These notes report only estimates from a machine-learned model of what the named methods would give, not calculations or measurements. Some random noise has been added.

Question: For a defect pair in zinc-blende ZnSe with the Si-on-Zn substitution next to the Si_Se substitutional defect, what is the binding energy (energy released when two neutral defects form a neutral pair) in ML-predicted HSE06? Answer: about 3.62 eV.
The ML-predicted HSE06 functional places the binding energy (separated minus paired, all defects neutral) for one Ni atom in an interstitial position in the first coordination shell of the P_Mo substitutional defect in bulk 2H-MoS2 at 2.1 eV.
Within the ML-predicted r2SCAN+rVV10 approximation, the relaxed work of separation (impurity left on the energetically preferred surface) for the Ca(001)/rhenium diboride-type ReB2(11-20) interface with 8.9 F atoms per square nanometre (remark: this method has passed no lab check, and failed one on pairs that react) takes the value 2.84 J/m².
According to ML-predicted HSE06, the defect-defect binding energy for substitutional Zr on the Ge site and one Ga atom in place of a host Ge atom in adjacent positions in the SiGe, ordered as zinc blende (the real alloy is random) lattice (remark: all defects neutral) equals 0.41 eV.
When the O interstitial added to a complex of one vacancy and one S on adjoining lattice sites in Ge is treated with ML-predicted HSE06, the neutral-interstitial binding energy is about 1.76 eV.
